Estimates, from a fitted model

# ML-estimated fundamental gap [eV]; ML-estimated incompressibility [gigapascals]; ML-estimated total thermal conductivity [W/(cm K)]; ML-estimated formation enthalpy [eV/atom]; ML-estimated shear modulus μ [GPa]
K<sub>3</sub>Nb<sub>2</sub>PSe<sub>11</sub>: 1.58 18.5 0.0077 -0.8 10
Hg<sub>0.95</sub>Be<sub>0.05</sub>Te: 0.18 43.4 0.0109 -0.16 15
GaB<sub>12</sub>: 1.89 194 0.215 -0.04 170
ZnAu<sub>2</sub>Te<sub>4</sub>Si (I-4, tetragonal): 0.84 52 0.0085 -0.21 19
Zn<sub>4</sub>InAgS<sub>6</sub>: 2.56 65 0.0162 -0.8 26
H8N9.94O0.06: 4.18 10.0 0.0288 0.16 5.3
Cu<sub>3</sub>SeO<sub>6</sub>: 2.42 71 0.0290 -0.9 34
Dy<sub>0.02</sub>CuGe<sub>0.98</sub>P: 1.11 82 0.0477 -0.16 45
BaAl<sub>2</sub>SiS<sub>6</sub>: 4.05 39.3 0.0108 -1.5 23
K3Ta7Se4O27: 4.04 59 0.0209 -2.3 37
InAs<sub>0.48</sub>Sb<sub>0.52</sub>: 0.12 53 0.081 -0.20 25
BaSb2S6: 2.18 26.7 0.0118 -0.70 14
CaEuAsCO<sub>7</sub>: 3.43 88 0.0296 -2.5 40
K<sub>2</sub>CuS<sub>2</sub>: 1.75 27.6 0.0135 -1.0 13
Xe<sub>0.94</sub>Yb<sub>0.06</sub>: 7.02 4.71 0.0166 -0.59 2.2
CaYSi4N7: 4.83 185 0.056 -1.5 110